Machine-learning estimates, not calculations

formula & space group & case & theory & migration barrier [eV] \\
\hline
CdTe & F-43m & F migration by the vacancy mechanism, zinc-blende, on Te's site, paired with a vacancy of Te, charge +3 & ML-r2SCAN & 1.1 \\
In2O3 & Ia-3 & Pd migration by the interstitial mechanism, bixbyite, charge +3 & estimated r2SCAN & 1.24 \\
Si & - & migration of the $\mathrm{W_{Si}}$–$\mathrm{V_{Si}}$ pair, singly negative & estimated r2SCAN & 2.02 \\
rock-salt TiC & - & migration of the $\mathrm{H_{C}}$–$\mathrm{V_{C}}$ pair & ML-predicted r2SCAN & 2.59 \\
ZnSe & - & $\mathrm{Fe_{i}}$ migration, triply positive & ML-estimated r2SCAN & 0.89 \\
zinc-blende BAs & - & $\mathrm{Ag_{i}}$ migration, net charge 0 & ML-estimated r2SCAN & 1.09 \\
bixbyite Sc$_{2}$O$_{3}$ & - & $\mathrm{As_{i}}$ migration, singly negative & ML-predicted r2SCAN & 1.27 \\
monoclinic HfO$_{2}$ & - & migration of the $\mathrm{N_{O}}$–$\mathrm{V_{O}}$ pair, singly negative & ML-predicted r2SCAN & 3.09 \\